| crystal | symmetry | theory | shear modulus μ [GPa] |
|---|---|---|---|
| ZrCo2Be2 | C2/m | ML-DFT (r2SCAN) | 52 |
| ZrTi3Ga2N3 | P-3m1 | ML-DFT (PBEsol) | 110 |
| K2Y3BO4N2 | P63/mmc | ML-DFT (r2SCAN) | 45.7 |
| sodium dithionate | P6_3mc, no. 186 | ML-r2SCAN+rVV10 | 14.5 |
| V4ZnGeC2 | P-6m2, no. 187 | ML-DFT (PBEsol) | 112 |
| zirconium carbide | R3m, no. 160 | ML-DFT (r2SCAN) | 155 |
| Nb2GaC | P63/mmc | ML-DFT (PBEsol) | 113 |
| Sc3ThC | Pm-3m, no. 221 | ML-r2SCAN+rVV10 | 54 |